Surrogate-model predictions

formula	symmetry	case	method	binding energy (positive if they attract) (Fermi level at the host's own trapped hole's level) [eV]
HfO2	Pca21	In-on-Hf substitution with a single P atom replacing O as its nearest neighbour	estimated HSE06	1.33